Machine-learning estimates, not calculations

monoclinic HfO2, Ca on Hf's site next to Re on Hf's site
functional: ML-predicted HSE06
remark: shallow levels aren't counted
+1/0 level, VBM-referenced: 2.38 eV

ZrO2, Ag atom at an interstitial site, q = +1, tetragonal
functional: ML-HSE06
migration barrier: 1.68 eV

alpha-Al2O3 in R-3c, nearest-neighbor pair of a Re_Al substitution and germanium replacing an aluminum atom
functional: estimated HSE06
stabilization energy of the pair in Ge_Al(-3) + Re_Al(-2) → Ge_Al–Re_Al(-5): -0.34 eV

SiC in F-43m, interstitial Sr diffusion, 3C, charge +2
functional: surrogate r2SCAN
migration barrier: 2.28 eV

α-quartz SiO2, Li on Si's site next to interstitial K
functional: surrogate HSE06
binding energy (attraction positive) for Li_Si(-1) + K_i(+1) → Li_Si–K_i(0): 2.78 eV

w-AlN, Sc-on-Al substitution in the first coordination shell of Ni occupying one Al site
functional: ML-predicted HSE06
binding energy (positive if they attract) (Ni_Al(-1) + Sc_Al(0) → Ni_Al–Sc_Al(-1)): 0.03 eV

quartz-type GeO2, interstitial manganese paired with a N_i interstitial
functional: ML-predicted HSE06
remark: shallow levels aren't counted
transition level above valence band (0/-1): 4.94 eV